Neither calculated nor measured, every value below is a machine-learned model's estimate of what the named method would find. Some random noise has been added.

Estimated interstitial binding energy (relative to the existing neutral cluster and a distant neutral interstitial, positive if bound) for an interstitial lithium atom held at a vacancy decorated with two Si on adjacent substitutional sites in Ge (surrogate hybrid DFT (HSE06)): about 1.7 eV.
The surrogate hybrid DFT (HSE06) E<sub>bind</sub> (neutral defects, positive if bound) for Na at a substitutional site adjacent to Bi at a substitutional site (Na<sub>Si</sub>–Bi<sub>Si</sub>) in diamond cubic silicon is 1.8 eV.
Checked the surrogate hybrid DFT (HSE06) binding energy (positive if they attract) (between neutral defects) for an oxygen-for-silicon substitution paired with an oxygen-for-silicon substitution in zinc-blende SiGe (#216, an ordered alloy) and got about 1.2 eV.
For the binding energy Eb (neutral defects, isolated defects minus complex) of Nb incorporated on the Ge sublattice adjacent to W incorporated on the Si sublattice in zinc-blende Si0.5Ge0.5 (an ordered alloy), surrogate hybrid DFT (HSE06) yields 1.9 eV.
For the association energy for neutral defects (positive = bound) of a pair made of a Ti interstitial defect and a Pd interstitial defect in elemental silicon, surrogate hybrid DFT (HSE06) yields 0.81 eV.
Based on surrogate hybrid DFT (HSE06), the capture energy (drop in energy on adding one neutral interstitial to the neutral cluster) for the sodium interstitial trapped by a vacancy whose nearest neighbours include one Al in Si is estimated at about 2.1 eV.
Using surrogate hybrid DFT (HSE06), we find that the binding energy (positive if they attract) (between neutral defects) for the Pd_i–W_Ge pair in germanium (Ge) is about 1.4 eV.
